Estimated by a model fitted to DFT

* P-3m1 CaMg2N2(0001) on Pn-3m Cu2O(111): estimated r²SCAN+rVV10 work of separation W<sub>sep</sub> 1.6 J/m^2
* antiperovskite Ti<sub>3</sub>AlC(110)/hcp erbium(0001): estimated r²SCAN+rVV10 work of separation W<sub>sep</sub> 3.4 J/m^2
* orthorhombic FeAl<sub>3</sub>Si<sub>2</sub>(001)/cubic lanthanum monosulfide (100): estimated r²SCAN+rVV10 work of separation W<sub>sep</sub> 1.7 J/m^2
* Fddd Sc2S3(001) on Fm-3m K2O(111): estimated r²SCAN+rVV10 work of separation W<sub>sep</sub> 1.1 J/m^2
* La(001) on HfO2(210) (polar orthorhombic hafnia structure): estimated r²SCAN+rVV10 (remark: this method failed a lab check: a work of adhesion's change between two substrates) work of separation W<sub>sep</sub> 1.7 J/m^2
* hexagonal tantalum diboride (0001)/α-B<sub>6</sub>O(0001): estimated r²SCAN+rVV10 (remark: this method failed a lab check: work of separation) work of separation W<sub>sep</sub> 4.6 J/m^2
* hexagonal Ti<sub>2</sub>GaC(0001)/α-Ti<sub>3</sub>AlC<sub>2</sub>(0001): estimated r²SCAN+rVV10 work of separation W<sub>sep</sub> 4.9 J/m^2
* P63/mmc Co(10-10) on P-6m2 GaSe(0001): estimated r²SCAN+rVV10 (remark: this method failed a lab check: work of separation) work of separation W<sub>sep</sub> 0.6 J/m^2
* P-3m1 Co2AlSi2(01-11) on I4/mmm Ba2ZrO4(001): estimated r²SCAN+rVV10 (remark: this method failed a lab check: work of separation) work of separation W<sub>sep</sub> 1.1 J/m^2
* Pm-3m MgAu(100) on P-3m1 MgBr2(0001): estimated r²SCAN+rVV10 (remark: this method failed a lab check: work of separation) work of separation W<sub>sep</sub> 0.3 J/m^2
* spinel magnesium orthogermanate (111)/cubic zinc selenide (110): estimated r²SCAN+rVV10 work of separation W<sub>sep</sub> 1.3 J/m^2
* orthorhombic zirconium monosilicide (010)/orthorhombic bismuth indate (110): estimated r²SCAN+rVV10 (remark: this method failed a lab check: work of separation) work of separation W<sub>sep</sub> 1.2 J/m^2
* Pm-3m YB6(110) on Fddd Sc2S3(001): estimated r²SCAN+rVV10 (remark: this method failed a lab check: work of separation) work of separation W<sub>sep</sub> 1.3 J/m^2
* rock-salt mercury polonide (110)/half-Heusler YNiSb(110): estimated r²SCAN+rVV10 (remark: this method failed a lab check: work of separation) work of separation W<sub>sep</sub> 2 J/m^2
* rhombohedral PdCoO<sub>2</sub>(01-12)/fluorite-type nickel disilicide (111): estimated r²SCAN+rVV10 work of separation W<sub>sep</sub> 2.2 J/m^2
* monoclinic strontium dialuminate (001)/cubic ScPtSb(110): estimated r²SCAN+rVV10 work of separation W<sub>sep</sub> 1.9 J/m^2
* Fd-3m La2Sn2O7(100) on Fm-3m LiBr(100): estimated r²SCAN+rVV10 work of separation W<sub>sep</sub> 0.6 J/m^2
* α-Al(100)/sillenite bismuth silicon oxide (110): estimated r²SCAN+rVV10 (remark: this method failed a lab check: work of separation) work of separation W<sub>sep</sub> 1.4 J/m^2
* lithium carbonate (001) (zabuyelite type)–niobium(110) interface: estimated r²SCAN+rVV10 (remark: this method failed a lab check: a work of adhesion's change between two substrates) work of separation W<sub>sep</sub> 0.5 J/m^2
* hexagonal zinc(10-10)/monoclinic magnesium metavanadate (10-1): estimated r²SCAN+rVV10 (remark: this method failed a lab check: work of separation) work of separation W<sub>sep</sub> 0.6 J/m^2
* hexagonal vanadium aluminum carbide (0001)/tetragonal trinickel phosphide (110): estimated r²SCAN+rVV10 work of separation W<sub>sep</sub> 4.4 J/m^2
* Fm-3m YSe(100) on Fm-3m NdSe(100): estimated r²SCAN+rVV10 work of separation W<sub>sep</sub> 1.4 J/m^2
* AlB2-type ThNi<sub>2</sub>(0001)/hexagonal hafnium diboride (11-20): estimated r²SCAN+rVV10 work of separation W<sub>sep</sub> 5.2 J/m^2
* F-43m AlP(110) on Imma MgB7(001): estimated r²SCAN+rVV10 work of separation W<sub>sep</sub> 2.1 J/m^2
* cubic Laves phase HfMo<sub>2</sub>(110)/cubic Ba<sub>3</sub>SnO(110): estimated r²SCAN+rVV10 work of separation W<sub>sep</sub> 1.7 J/m^2
* AlB2-type yttrium disilicide (11-20)/tetragonal yttrium phosphate (100): estimated r²SCAN+rVV10 (remark: this method failed a lab check: work of separation) work of separation W<sub>sep</sub> 0.5 J/m^2
* hexagonal Ta<sub>5</sub>N<sub>6</sub>(0001)/orthorhombic indium(I) bromide (010): estimated r²SCAN+rVV10 (remark: this method failed a lab check: work of separation) work of separation W<sub>sep</sub> 1.5 J/m^2
* tetragonal Cu<sub>2</sub>ZnSiTe<sub>4</sub>(110)/silicon carbide (110) (F-43m): estimated r²SCAN+rVV10 work of separation W<sub>sep</sub> 1.1 J/m^2
* Pnma Sr3GeO(100) on P42/nmc ZrO2(100): estimated r²SCAN+rVV10 work of separation W<sub>sep</sub> 1.2 J/m^2
* tantalum carbide (001) (rock salt type)–titanium nitride (001) interface: estimated r²SCAN+rVV10 (remark: this method has passed no lab check, and failed one on pairs that react) work of separation W<sub>sep</sub> 1.3 J/m^2
* titanium dioxide (112) (I4<sub>1</sub>/amd)/cubic barium telluride (100): estimated r²SCAN+rVV10 work of separation W<sub>sep</sub> 0.4 J/m^2
* P63/mmc Dy(0001) on Pm-3m TiRu(100): estimated r²SCAN+rVV10 work of separation W<sub>sep</sub> 4 J/m^2